amorphous Ge37Bi54Se9 by ML-r²SCAN+rVV10 (remark: a learned potential made the glass) -> formation energy 0.1 eV/atom
Si0.7Mg0.16B0.09Y0.05O1.287N0.322 glass by ML-r²SCAN+rVV10 (remark: a learned potential made the glass) -> formation energy -2.6 eV/atom
amorphous Zn59La41 oxide by ML-r²SCAN+rVV10 (remark: a learned potential made the glass) -> formation energy -2.5 eV/atom
non-crystalline Fe39Co39P16B6 by ML-r2SCAN meta-GGA (remark: a learned potential made the glass) -> formation energy -0.1 eV/atom
Ge46Si12Se42 glass by ML-r²SCAN+rVV10 (remark: a learned potential made the glass) -> formation energy -0.1 eV/atom
non-crystalline Co92Y8 by ML-r2SCAN meta-GGA (remark: a learned potential made the glass) -> formation energy 0.1 eV/atom
amorphous Zn64Ga31Mo5 oxide by ML-r²SCAN+rVV10 (remark: a learned potential made the glass) -> formation energy -1.8 eV/atom
54GeO2-46TeO2 glass (mol%) by ML-r²SCAN+rVV10 (remark: a learned potential made the glass) -> formation energy -1.4 eV/atom